| Crystal | Method | Band offset VBM(Al2Ge2O7) − VBM(BaSnO3) [eV] |
|---|---|---|
| monoclinic Al2Ge2O7(110)/cubic BaSnO3(100) interface | ML-r²SCAN+rVV10 with HSE06 band edges | -0.9 |